Crystal  Symmetry  System  Functional  Remark  Result
SnSe2 monolayer supported on NbS2  -  -  ML-r2SCAN+rVV10  -  work per unit area to rigidly separate the interface 0.27 J/m2
interface of BiScO3 with Ba0.5Ca0.5Zr0.25Hf0.75O3 grown on KNbO3(001)  -  -  an ML model of a dielectric-dependent hybrid with spin–orbit coupling  this method failed a lab check  valence band lineup (BiScO3 measured from Ba0.5Ca0.5Zr0.25Hf0.75O3) 1.32 eV
triclinic MnHf7Sr8O24  P-1  (02-3) facet  ML-r2SCAN  -  surface energy per unit area 1.47 J/m2
Ti4Mn3CuRe2Os6  Pmm2  (010) surface  ML-r2SCAN  -  electron work function 4.66 eV
monolayer BiOCl on HfTe2  -  -  ML-r2SCAN+rVV10  -  work per unit area to rigidly separate the interface 0.20 J/m2
tetragonal vanadium pentoxide (V2O5)  I4/m  (101) facet, from the bulk band edges  ML-HSE06  -  VBM depth below vacuum 9.34 eV
trigonal AuBe4HgSe3  P3m1  -  ML-r2SCAN  -  ΔE_f -0.49 eV atom⁻¹
Cu2Fe2Se3S  C2  (001) surface  ML-r2SCAN+rVV10  -  surface energy per unit area 0.56 J/m2
tetragonal Zn2Sb  I4/mmm  neutral Zn monovacancy (V_Zn), Zn-rich  ML-r2SCAN  -  formation energy -0.25 eV
CoS2(100)/SnSb2Te4(0001) stack  -  -  ML-r2SCAN+rVV10 with HSE06 band edges  this method failed a lab check  φ_Bn 0.02 eV
bilayer GeI2  -  -  ML-r2SCAN+rVV10  this method failed a lab check  ideal work of separation 0.202 J/m2
TiC(100)/AlGaAs2(001) [zincblende (100)] stack  -  -  ML-r2SCAN+rVV10 with HSE06 band edges  this method failed a lab check  φ_Bn 1.28 eV
orthorhombic BiMg2O4  Pbam  neutral Bi monovacancy (V_Bi), Bi-rich  ML-r2SCAN  -  formation energy 4.13 eV
Hf5Si3 contact to BeTe(001)  -  -  ML-r2SCAN  -  energy per unit interface area 0.83 J/m2
monoclinic InPt3Pd4  C2/m  Pt–Pd antisite pair, charge: 0  ML-r2SCAN  -  close anti-site pair energy -0.03 eV
ZrOS(100)/ferroelectric orthorhombic HfO2(100)  -  -  ML-r2SCAN+rVV10 with HSE06 band edges  -  valence band lineup (ZrOS measured from HfO2) 1.92 eV
orthorhombic Re3AgTa4  Pmmm  (001) facet  ML-RPBE  -  RPBE adsorption energy of H -0.69 eV
non-crystalline Sb35Se35S16Ge14  -  -  ML-r2SCAN with HSE06's shift  a learned potential made the glass; this method failed a lab check  predicted Tauc band gap 1.00 eV
triclinic PdAg2AsO4  P1  Ag monovacancy (V_Ag)  ML-HSE06  further charges may be stable  acceptor ionization energy (0/1-) 0.35 eV
TmTl(100)/AlInN2(010) [wurtzite (10-10)] stack  -  -  ML-r2SCAN+rVV10 with HSE06 band edges  this method failed a lab check; 4f levels left out  φ_Bn 0.44 eV
Cu2ZnGeSe4(001)/rhombohedral Al2O3(0001)  -  -  ML-r2SCAN+rVV10 with HSE06 band edges  -  valence band lineup (Cu2ZnGeSe4 measured from Al2O3) 2.11 eV
AgY5S8  P21/m  -  ML-r2SCAN  -  G 26.2 GPa
Sc2Te4O15  P-1  -  ML-r2SCAN and HSE06  -  ε_s 12.4
non-crystalline Al2O3-TiO2-SiO2 (32.4 mol% TiO2 and 26.8 mol% SiO2, balance Al2O3)  -  -  ML-r2SCAN+rVV10  a learned potential made the glass  mass per unit volume 3.16 g/cm3
NaF(100) deposited on InF3(10-14), coincidence cell 4  -  -  ML-r2SCAN+rVV10  this method failed a lab check  work of separation W_sep 0.68 J/m2
interface of CdSe with InAlAs (81.25% In) grown on Zn0.625Cd0.375Se(001)  -  -  ML-HSE06 with spin–orbit coupling  this method failed a lab check  conduction band lineup (In0.8125Al0.1875As measured from CdSe) 0.20 eV
hexagonal Sc4Ag2O7  P6_3/mmc  -  ML-r2SCAN and r2SCAN+rVV10  -  ε_s 14.1
monoclinic VTiGaBi2O9  Cm  -  ML-r2SCAN+rVV10  -  G 48.7 GPa
AgSrNdSi3Se9  P212121  -  ML-r2SCAN  -  ΔE_f -1.04 eV atom⁻¹
triclinic TcHg10CaTe4S8  P1  -  ML-HSE06  -  predicted bandgap energy 0.57 eV
triclinic CuSc2S2O14Te2  P-1  -  ML-r2SCAN  -  effective mass of electrons 25.6 m_e
monoclinic UNiBa2O6  P2_1/c  (001) facet, from the bulk band edges  ML-r2SCAN+U  -  VBM depth below vacuum 3.76 eV